Estimates, from a fitted model

Columns: ML-estimated coefficient of thermal conductivity [W/(m K)]; ML-estimated Young's modulus [GPa]; ML-estimated atomic volume [Å³]; ML-estimated Debye temperature Θ_D [kelvin]
Sr₀.₉₈Mg₀.₀₂CO₃: 1.25, 76, 12.8, 414
Ba2Mg3Fe4Si3As10: 1.97, 89, 21, 293
NaTl₂I₃: 0.283, 18.7, 38, 109
lithium aluminum disulfide (LiAlS₂): 10.4, 60, 19.7, 420
Co₀.₈₅Pr₀.₁₅Os₂As₂: 5.1, 223, 14.9, 317
ZrP1.72S0.28 [P4/nmm]: 8.6, 187, 17.2, 476
Ca3.5Tb0.5Bi3: 0.94, 57, 32, 186
Sn₀.₀₅In₀.₉₅: 36.6, 23.6, 26, 124
Mg₂Ge₀.₅₅Si₀.₄₅: 4.03, 107, 22, 515
SrRu₃Se₇: 2.19, 98, 20, 252
Mg4ErYb3O10: 3.69, 211, 11.8, 487
Ce₀.₇La₀.₃Sc₀.₈₈Sb: 2.30, 84, 28, 233
CdBr: 1.11, 23.7, 29, 138
K₂LiMgZn₂Sb₃: 1.68, 47.1, 27, 237
Zr₁.₁₂Ir₀.₉₅₀₆Ru₀.₀₂₉₄In₀.₉: 6.8, 154, 19.0, 258
Cr₃Te₅: 2.32, 65, 25, 201
Sc₀.₀₂Al₀.₉₈N: 46.6, 302, 10.5, 936
LiGd(MoO4)2: 2.63, 82, 13.2, 342
La₀.₀₁Sr₁.₉₉Nb₂O₇: 1.35, 152, 13.7, 426
Ag₂Se₄SnCd [I222]: 0.68, 35.4, 27, 164
NaSm(WO4)2: 2.54, 100, 13.0, 325
Cs2Te3: 0.59, 20.8, 45, 122
HfCd₃S₈: 1.26, 65, 22, 253
EuIn2As4S14: 1.42, 29.3, 25, 203
germylene (GeH₂): 7.9, 22.4, 14.3, 241
BaAg₂Ge₀.₉₅Si₀.₀₅Te₄: 0.495, 33.1, 32, 145
Ba₂EuF₇: 2.06, 70, 16.9, 270
MgGe₂: 10.7, 67, 21, 302
Al₂Cd₂In₄Te₁₁: 0.89, 38.0, 34, 170
Cs6Eu2SnCl12: 0.53, 19.4, 38, 142
CsCaZnClF₄: 1.21, 51, 18.9, 274
Li₀.₉₂Ag₀.₀₈InS₂: 3.05, 54, 21, 280